Q: What does ML-hybrid DFT (HSE06) give for K2Na4Ni3N3 [C2221]?
A: The formation energy is -0.05 eV per atom.

Task: estimate the ML-DFT (r2SCAN) result for Na in Mo at 650 K.
Answer: free energy of segregation to grain boundaries -1.14 eV

Task: estimate the ML-r²SCAN+rVV10 result for Si$_{2}$Te$_{3}$ (silicon sesquitelluride) [R$\bar{3}$m, No. 166].
Answer: plasma frequency 3.99 eV

Task: estimate the ML-r²SCAN+rVV10 result for the (11-24) surface of LiSr2AgAs2 [P-6m2].
Answer: ionization energy 3.42 eV

Task: estimate the ML-r²SCAN+rVV10 result for Fm$\bar{3}$m palladium(111) on a Fm$\bar{3}$m PtIn$_{2}$(111) substrate (remark: this method failed a lab check).
Answer: work of separation 2.77 J/m²

Q: What does ML-hybrid DFT (HSE06) give for BaHf$_{8}$O$_{16}$ [P$\bar{1}$, No. 2]?
A: The electronic permittivity is 4.44.

Task: estimate the ML-r²SCAN+rVV10 with HSE06 band edges result for the nickel monoaluminide (110)–ML bismuth oxybromide interface (remark: this method failed a lab check).
Answer: electron barrier -0.13 eV

Task: estimate the ML-r²SCAN+rVV10 result for Y2Sb3O8 [P1].
Answer: predicted band gap 1.18 eV